# Learned estimates of DFT results for real and hypothetical materials

## Ga34Ge6Se60 glass
ML-r2SCAN+rVV10 results
remark: a learned potential made the glass
formation energy E_f: -0.52 eV atom⁻¹

## SiAlOxNy glass (Si:Al = 54:46, O:N = 50:50)
ML-r2SCAN+rVV10 results
remark: a learned potential made the glass
formation energy E_f: -2.06 eV atom⁻¹